Estimates, from a fitted model

# ML-estimated formation enthalpy [eV/atom]; ML-estimated highest phonon frequency [cm-1]; ML-estimated thermal conductivity [W/(cm K)]; ML-estimated volume per atom [Å³]
Mn$_9$Rh$_2$W$_3$O$_{21}$, -1.96 794 0.0213 11.56
MnFeO3, -1.87 646 0.065 10.22
TiMn$_2$IrRh, -0.52 289 0.155 14.22
Ag2Hf3O7, -2.82 725 0.0318 13.44
cubic BrN (space group F$\bar{4}$3m), 0.24 978 0.0214 28.9
Au$_2$C, 0.63 717 0.175 15.47
NaCo3F8, -2.46 575 0.0291 11.94
platinum(IV) bromide, -0.36 250 0.0139 28.3
LaCo, -0.09 203 0.097 23.2
NI$_3$, 0.35 793 0.0111 36.8
cubic Ta$_3$Al (space group Pm$\bar{3}$n), -0.15 326 0.118 17.34
SeS$_3$, 0.00 447 0.0202 25.5
GdPb$_{0.95}$Ga$_{0.05}$, -0.69 141 0.113 28.6
Li$_3$Ga, -0.21 409 0.375 16.39
cubic FeN$_2$O$_6$ (space group Pa$\bar{3}$), -0.63 1616 0.0296 12.52
Si22F14, -1.34 594 0.071 16.97
K$_4$IrS$_4$, -1.07 405 0.0136 27.7
orthorhombic B$_2$Mo$_3$S$_{12}$ (space group Pba2), -0.50 865 0.0413 22.9
FeGeS$_3$, -0.53 432 0.0309 19.50
BOF, -2.82 1519 0.077 11.22
AgISO3, -1.00 1080 0.0069 19.22
Ho2S5, -1.71 440 0.0196 20.3
CeTe1.6575S0.2925, -1.59 220 0.0202 29.4
Sn0.39In0.61Te, -0.37 138 0.0059 31.5